Output of a DFT surrogate.

Calculations on the (1 1 -1) surface plane of AgBiO2 [No. 15] with ML-DFT (r2SCAN) yield an ionization potential of 4.70 eV.
With ML-DFT (r2SCAN), we obtain for the (0001) surface plane of HfIn2N9Si3Ta [No. 166] an ionization potential of 5.88 eV.
With ML-r²SCAN+U, we obtain for the (0 0 1) surface plane of C2Co2CuGeO9 [No. 141] an ionization potential of 6.68 eV.
With ML-DFT (r2SCAN), we obtain for the (2 0 1) surface plane of BiO4Ru [No. 63] an ionization potential of 5.73 eV.
With ML-DFT (r2SCAN), we obtain for the (1 0 0) surface plane of Ba8Hf3O24Sb4 [No. 65] an ionization potential of 5.25 eV.
Calculations on the (0 1 0) surface plane of ordered Sn0.25Si0.75C [No. 31] with ML-r²SCAN+rVV10 yield an ionization potential of 5.29 eV.
Calculations on the (1 0 0) surface plane of CaMgSe2 [No. 225] with ML-r²SCAN+rVV10 yield an ionization potential of 5.16 eV.
With ML-r²SCAN+rVV10, we obtain for the (1 0 0) surface plane of N4Ti3 [No. 62] an ionization potential of 5.95 eV.